crystal & symmetry & method & luminous transmittance of a 10 nm thick film [%] \\
\hline
ZnAl4 & I4/mmm & ML-DFT (r2SCAN) & 7.0 \\